Surrogate-model predictions

## scandia (Ia3̄, No. 206), lanthanum hopping between interstitial positions, bixbyite, q=+3
ML-predicted DFT-HSE06 results
migration barrier: 2.28 eV

## gallium nitride (P6₃mc, No. 186), selenium hopping between interstitial positions, wurtzite, q=+2
estimated DFT-r2SCAN results
migration barrier: 1.17 eV

## silicon carbide (F4̄3m, No. 216), Vac_Si-mediated F_Si diffusion, 3C, q=+1
surrogate DFT-r2SCAN results
migration barrier: 6.08 eV

## Si (Fd-3m), Cr migration by the interstitial mechanism, diamond-cubic, charge 0
ML-estimated DFT-r2SCAN results
migration barrier: 0.95 eV

## zinc sulphide (F4̄3m, No. 216), Vac_Zn-mediated Ti_Zn diffusion, zinc-blende, q=0
ML-DFT-r2SCAN results
migration barrier: 1.6 eV

## zinc selenide (F4̄3m, No. 216), ruthenium hopping between interstitial positions, zinc-blende, q=+4
ML-predicted DFT-r2SCAN results
migration barrier: 1.47 eV

## zinc telluride (F4̄3m, No. 216), arsenic hopping between interstitial positions, zinc-blende, q=+1
ML-DFT-HSE06 results
migration barrier: 0.51 eV

## MgO (Fm-3m), Pt migration by the interstitial mechanism, rock-salt, charge +2
estimated DFT-r2SCAN results
migration barrier: 1.24 eV

## disilicon dinitride oxide (Cmc2₁, No. 36), iron hopping between interstitial positions, orthorhombic, q=+3
surrogate DFT-r2SCAN results
migration barrier: 0.73 eV

## BeO (P63mc), Ru migration by the interstitial mechanism, wurtzite, charge +1
ML-DFT-HSE06 results
migration barrier: 1.49 eV

## SrTiO3 (I4/mcm), Ge migration by the interstitial mechanism, tetragonal, charge +2
ML-estimated DFT-r2SCAN results
migration barrier: 1 eV

## molybdenum disulphide (P6₃/mmc, No. 194), chlorine hopping between interstitial positions, bulk 2H, q=+1
surrogate DFT-HSE06 results
migration barrier: 0.78 eV

## yttria (Ia3̄, No. 206), silicon hopping between interstitial positions, bixbyite, q=-2
estimated DFT-r2SCAN results
migration barrier: 1.54 eV

## copper(I) oxide (Pn3̄m, No. 224), tantalum hopping between interstitial positions, cuprite, q=+2
surrogate DFT-r2SCAN results
migration barrier: 0.72 eV

## La2O3 (P-3m1), Co migration by the interstitial mechanism, hexagonal, charge +3
surrogate DFT-r2SCAN results
migration barrier: 1.71 eV

## nickel disilicide (Fm3̄m, No. 225), Vac_Ni-mediated W_Ni diffusion, fluorite-type
estimated DFT-r2SCAN results
migration barrier: 3.3 eV

## gallium(III) oxide (C2/m, No. 12), gold hopping between interstitial positions, β-phase, q=+3
surrogate DFT-r2SCAN results
migration barrier: 1.12 eV

## YAG (Ia3̄d, No. 230), molybdenum hopping between interstitial positions, garnet, q=+1
surrogate DFT-HSE06 results
migration barrier: 1.03 eV

## zirconium dioxide (P2₁/c, No. 14), Vac_O-mediated S_O diffusion, monoclinic, q=-2
ML-estimated DFT-HSE06 results
migration barrier: 3.12 eV

## tungsten diselenide (P6₃/mmc, No. 194), germanium hopping between interstitial positions, bulk 2H, q=-2
ML-DFT-HSE06 results
migration barrier: 1.26 eV

## nickel (Fm3̄m, No. 225), Vac_Ni-mediated Ru_Ni diffusion, fcc
ML-estimated DFT-r2SCAN results
migration barrier: 1.44 eV

## AlAs (F-43m), P migration by the interstitial mechanism, zinc-blende, charge +3
estimated DFT-r2SCAN results
migration barrier: 1.33 eV

## germanium (Fd3̄m, No. 227), Vac_Ge-mediated Se_Ge diffusion, diamond-cubic, q=+2
ML-DFT-r2SCAN results
migration barrier: 1.46 eV

## rhodium metal (Fm3̄m, No. 225), fluorine hopping between interstitial positions, fcc
ML-DFT-r2SCAN results
migration barrier: 1.03 eV